Read every value below as a machine-learned estimate of what the stated method would give, not as a calculation or measurement. Some random noise has been added.

Q: What is the estimated HSE association energy for neutral defects (energy released on pairing) for a vacancy of Zr next to Sc on Si's site in ZrSiO4 (I41/amd)? A: about 1.7 eV.
Property: pair binding energy (neutral defects, energy released on pairing); system: the fluorine-tin pair (F$_\text{O}$–Sn$_\text{Si}$) in alpha-quartz SiO$_{2}$ (P3$_{2}$21); estimated HSE value: 1.4 eV.
The short answer is that the estimated HSE Eb (energy released on pairing) for neutral defects for As on O's site next to interstitial S in cubic Sc2O3 (Ia-3) is 1.3 eV.
For reference, the estimated HSE binding energy (positive if they attract) (between neutral defects) for Cd on Zn's site next to P on Te's site in ZnTe (F-43m) is 0.4 eV.
Evaluating the E_bind (positive if bound) for neutral defects for Se on As's site next to interstitial Ti in zinc-blende GaAs (F-43m) with estimated HSE gives -0.3 eV.
The estimated HSE result for the binding energy of the complex for neutral defects (positive if bound) of a Ru–As defect pair (Ru_{i}–As_{S}) in cubic zinc monosulfide is 3.8 eV.
If estimated HSE is used for the (S_P–Se_P) defect complex in ZB indium(III) phosphide, the resulting association energy (isolated defects minus complex) for neutral defects is about 0.4 eV.
Note that the estimated HSE pair binding energy for neutral defects (positive if bound) for a bismuth-on-nitrogen substitution neighboring the tantalum interstitial in boron nitride (F-43m, cubic) is about 0.7 eV.
Our estimated HSE estimate of the pair binding energy (positive if bound) for neutral pair from neutral constituents for interstitial Cl next to interstitial N in zinc-blende GaAs (F-43m) is about 1.0 eV.
Applied to a nearest-neighbor Pt_Si–Sb_N pair in β-Si3N4 (P6_3/m, No. 176), estimated HSE gives the binding energy (energy cost of separating the pair) for neutral defects as 3.56 eV.
Note that the estimated HSE binding energy (positive if they attract) (between neutral defects) for the P-Au pair (P$_\text{O}$–Au$_\text{i}$) in rutile germanium dioxide is 1.4 eV.
Note that the estimated HSE binding energy (positive means attraction) for neutral pair from neutral constituents for the vacancy–Mn complex (V_B–Mn_i) in cubic boron arsenide is 3.05 eV.
The value we adopt for the estimated HSE binding energy (positive if they attract) (between neutral defects) of Co on Ga's site next to interstitial Fe in β-Ga2O3 (C2/m) is 0.8 eV.
For the Scᵢ-Wᵢ complex in zinc-blende GaSb (F4̄3m, No. 216), the pair binding energy (> 0 is attractive) for neutral defects at the estimated HSE level of theory is 0.6 eV.
Estimated HSE | Hf_Cu–Pd_i in cuprite Cu2O | binding energy (positive if they attract) (between neutral defects) | 2.6 eV
The table lists the estimated HSE defect binding energy (pair and separate parts all uncharged, positive means bound) for an adsorbed B atom with a single As atom replacing S as its nearest neighbour in 1L-MoS$_2$ as 2.1 eV.
The binding energy Eb for neutral pair from neutral constituents (energy released on pairing) for the As-Ta pair (AsTe–TaCd) in cubic CdTe, according to estimated HSE, is 2.4 eV.
